LaInO3(010)/Co(0001) interface; ML-r2SCAN+rVV10 (remark: this method failed a lab check); work of separation W_sep 2.4 J m-2
K-terminated KMgF3(001)/Ca(111) interface; ML-r2SCAN+rVV10 (remark: this method failed a lab check); work of separation W_sep 0.3 J m-2
Pt2Si(101)/Ca(111) interface; ML-r2SCAN+rVV10 (remark: this method failed a lab check); work of separation W_sep 2.8 J m-2
CuZn(110) on C-ended W2C(110) (ζ-Fe2N structure); ML-r2SCAN+rVV10 (remark: this method failed a lab check); work of separation W_sep 2.5 J m-2
Re(0001) on Si-ended V3Si(111) (A15 structure); ML-r2SCAN+rVV10 (remark: this method failed a lab check); work of separation W_sep 4.6 J m-2
Al-terminated AlB2(0001)/Os(0001) interface; ML-r2SCAN+rVV10 (remark: this method failed a lab check); work of separation W_sep 4.3 J m-2
Ag(001) on MgF2(101) (rutile structure); ML-r2SCAN+rVV10 (remark: this method failed a lab check); work of separation W_sep 0.5 J m-2
W-terminated W2B(001)/Ta(110) interface; ML-r2SCAN+rVV10 (remark: this method failed a lab check); work of separation W_sep 5.8 J m-2